Machine-learning estimates for known or invented materials

Calculations on C40-type NbSi2(0001) covered by Tl(0001) with ML-r²SCAN+rVV10 (remark: this method failed a lab check) yield a work of separation of 1.46 J/m². Calculations on RuAl(110) on BeO(11−20) (wurtzite structure) with ML-r²SCAN+rVV10 with HSE06 band edges yield an electron barrier of 5.15 eV. Calculations on Si4GaC4P (R3m) with ML-HSE06 with spin-orbit coupling where it matters, averaged at 300 K, over all directions yield a mean hole mass in HSE06 of 0.72 mₑ. With ML-RPBE, we obtain for the (201) facet of tetragonal Ce2Ni5C3 (P4/mbm, No. 127) a surface energy of 1.24 J/m2. With ML-r²SCAN+rVV10 with HSE06 band edges, we obtain for Fm-3m CsF(100) on Pn-3m Ag2O(100) a valence offset (film less substrate) of -2.90 eV. With ML-r²SCAN+D3, we obtain for a-Si21Se39Te40 (remark: a learned potential made the glass) a formation energy of -0.13 eV/atom. With ML-r²SCAN+rVV10, we obtain for Mo-terminated cubic perovskite-type SrMoO3(001) covered by Zn(0001) (remark: this method failed a lab check) a work of separation of 1.16 J/m². Calculations on monoclinic GeNbOBr5 (Cm, No. 8) with ML-r2SCAN meta-GGA (remark: without LO-TO splitting) yield a top optical phonon of 704 cm-1. Calculations on orthorhombic La2HfZrPt2 (Ibam, No. 72) with ML-r2SCAN meta-GGA yield a plasma frequency of 3.38 eV. With ML-r2SCAN meta-GGA, we obtain for crystalline Ti3ScC4 on an a-ZrO2 substrate, with 7 O/nm² at the interface (remark: a learned potential made the glass) a unrelaxed work of separation of 3.75 J/m². Calculations on tetragonal Sn3Ni6Zn5 (P4_2/mmc, No. 131) with ML-r2SCAN meta-GGA yield a plasma frequency of 4.42 eV. Calculations on ML h-BN on a Cd(10-10) electrode with ML-r²SCAN+rVV10 yield a unrelaxed work of separation of 0.31 J/m². Calculations on Ru3Ca on an a-ZrO2 substrate, with 7 O/nm² at the interface with ML-r2SCAN meta-GGA (remark: a learned potential made the glass; this method failed a lab check) yield an effective work function of 3.83 eV. With ML-r2SCAN meta-GGA, we obtain for tetragonal Zr2Pd9Ge (P4/mmm, No. 123) a bulk modulus of 182 GPa. Calculations on a neutral Se vacancy in RbPdSe (P21/c) (Se-rich) with ML-r2SCAN meta-GGA yield a defect formation energy of 3.20 eV. Calculations on Pb(001) on KCl(110) (rock salt structure) with ML-r²SCAN+rVV10 with HSE06 band edges yield an electron barrier of 2.86 eV. With ML-HSE06 hybrid DFT, we obtain for monoclinic Al2SeF4 (C2/m, No. 12) an estimated band gap of 3.37 eV. Calculations on cubic InP(110) deposited on orthorhombic Na2PtO2(001) with ML-r²SCAN+rVV10 (remark: this method failed a lab check) yield a work of separation of 0.42 J/m². Calculations on orthorhombic Ca2MgAl12O21 (Pmn2_1, No. 31) with ML-r2SCAN meta-GGA (remark: without LO-TO splitting) yield a top optical phonon of 975 cm-1. With an ML model of a dielectric-dependent hybrid with spin–orbit coupling, we obtain for the LaScO3/SrxPb1−xHfO3 (x = 0.5) heterojunction, (001) orientation, at the in-plane lattice constant of SrTi0.75Ge0.25O3 (remark: this method failed a lab check) an electron barrier from the first layer into the second of -1.61 eV. With ML-r2SCAN meta-GGA, we obtain for AlIn7Co2GeBi (P4/mmm) a bulk modulus of 66 GPa. With ML-r²SCAN+rVV10, we obtain for K2ZnICl2F (P4/mmm) an energy of formation of -2.02 eV/atom. With ML-HSE06 hybrid DFT, we obtain for monoclinic Li3HfIr3O14 (Cm, No. 8) an estimated band gap of 0.62 eV. Calculations on Na3Li3Ta2Te8 (Pmn21) with ML-r²SCAN+rVV10 yield an estimated band gap of 1.67 eV.